Estimates from a network trained on simulations for known or invented materials.

When Ti2Ta6Ba3Ge2O26 [No. 189] (evaluated at temperature T = 300 K) is calculated with ML-DFT-r2SCAN, the lattice thermal conductivity κ_l in the absence of isotopic disorder is 2.6 W/(m K). We ran ML-DFT-r2SCAN on CuMnSO4 [No. 1] and found that its average lattice thermal conductivity κ_L at 300 K without isotope scattering (Boltzmann transport equation, r2SCAN) is 1.3 W/(m K). When Bi2Te2S [No. 14] (temperature: 300) is calculated with ML-r²SCAN+rVV10, the average lattice thermal conductivity κ_L at 300 K without isotope scattering (Boltzmann transport equation, r2SCAN) is 0.9 W/(m K). We ran ML-DFT-r2SCAN on Ga4SrS7 [No. 119] (temperature: 300) and found that its average lattice thermal conductivity κ_L at 300 K without isotope scattering (Boltzmann transport equation, r2SCAN) is 1.5 W/(m K).